Estimates from a network trained on simulations (not first-principles results).

formula & symmetry & theory & unscreened plasma energy of free electrons [eV] \\
\hline
Ca6Si8Ni3Ge4Ir9 & Pmm2 & ML-r2SCAN & 3.03 \\
Ba2MgPtIn6 & P-3m1 & ML-r2SCAN & 3.77 \\
Ir4Ga3Al & P4/mmm & ML-r2SCAN & 4.71 \\
Ga6RhTe2 & P-62m & ML-r2SCAN & 4.21 \\
MgV2FeCo2Ru & Fm-3m & ML-r2SCAN & 2.76 \\
SrCoPt & Imma & ML-r2SCAN & 3.51 \\
LaNi3Cu2 & P6/mmm & ML-r2SCAN & 3.68 \\
BaPt2Zn5 & Immm & ML-r2SCAN & 4.94 \\